Surrogate-model predictions

surrogate r2SCAN+rVV10 run on IrSb₃(110)/CaZn₂P₂(10-11) junction finished: ideal work of separation (W_sep) = 1.1 J m-2
surrogate r2SCAN+rVV10 run on Pm-3m TmIn3(100) on Pm-3m TbZn(100) finished: ideal work of separation (W_sep) = 2.39 J m-2